Estimated by a model fitted to DFT

We ran estimated HSE06 on a Fe(i)-Si(Hf) pair in baddeleyite-type HfO2 and found that its binding energy (positive if they attract) (Si_Hf(-1) + Fe_i(0) → Si_Hf–Fe_i(-1)) is 1.18 eV.